Estimates for ideal, clean interfaces

hexagonal LaCu₂(0001) on rhombohedral zirconium dichloride (0001) was studied in ML-r2SCAN+rVV10 (remark: this method failed a lab check: work of separation), where its work of interfacial separation equals 0.43 J m⁻².
anti-ThCr2Si2-type Gd₂BiO₂(001) on orthorhombic barium cerate (010) was studied in ML-r2SCAN+rVV10 (remark: this method failed a lab check: work of separation), where its work of interfacial separation equals 2.22 J m⁻².
orthorhombic Cu₃AsS₄(010) on chalcopyrite-type CuPN₂(110) was studied in ML-r2SCAN+rVV10, where its work of interfacial separation equals 1 J m⁻².
P42/mnm MgTa2O6(101) on P42/mnm TiO2(110) was studied in ML-r2SCAN+rVV10, where its work of interfacial separation equals 0.4 J m⁻².
Within ML-r2SCAN+rVV10, monoclinic tantalum ditelluride (20-1) on tetragonal Hf₂Ge(112) is found to have a work of interfacial separation of 1.71 J m⁻².
Within ML-r2SCAN+rVV10, Pm-3m Pd3Sn(111) on Fmmm Rb2P3(001) (remark: this method failed a lab check: work of separation) is found to have a work of interfacial separation of 0.57 J m⁻².
Cmcm SrSn(001) on I4/m Zr5Te4(110) was studied in ML-r2SCAN+rVV10, where its work of interfacial separation equals 0.8 J m⁻².
rhombohedral potassium lanthanum sulfide (10-11) on NaCl-type lithium iodide (111) was studied in ML-r2SCAN+rVV10, where its work of interfacial separation equals 0.63 J m⁻².
tetragonal Hf₃Si₂(110) on orthorhombic FeAl₆(100) was studied in ML-r2SCAN+rVV10, where its work of interfacial separation equals 3.49 J m⁻².
Within ML-r2SCAN+rVV10, monoclinic scandium disilicate (110) on trigonal Li₂CeP₂(0001) is found to have a work of interfacial separation of 0.64 J m⁻².
Within ML-r2SCAN+rVV10, I4/mcm Hf2Ge(211) on P4/nmm PbClF(001) (remark: this method failed a lab check: work of separation) is found to have a work of interfacial separation of 1.06 J m⁻².